Source of all values: a machine-learned model estimating the named method's output, not calculations or measurements. Some random noise has been added.

Our ML-estimated HSE06 estimate of the trapping energy (energy released when the neutral cluster binds one more neutral interstitial) for a single Ta interstitial attached to the ZnV complex in silicon is about 2.9 eV.
Evaluating the segregation energy (best interface site versus semiconductor bulk, negative values favour pile-up) for an interstitial Li atom at the interface of Lu3Si5 on Ge(001) (remark: an idealized interface) with ML-estimated r2SCAN gives -0.63 eV.
[ML-estimated r2SCAN] The bulk-to-interface segregation energy for the Re (hcp)/SiGe(110) heterointerface hosting the N interstitial (remark: an idealized interface) is -1.8 eV.
Result for a complex of vanadium at an interstitial site and one Fe atom in an interstitial position at nearest-neighbour separation in germanium, ML-estimated HSE06 level, pair binding strength (energy by which the neutral pair lies below its separate neutral constituents): 2.0 eV.
Question: For Ru at an interstitial site next to the O vacancy in Cu2O (Pn-3m), what is the association energy (energy released on pairing, with all species neutral) in ML-estimated HSE06? Answer: about 1.7 eV.
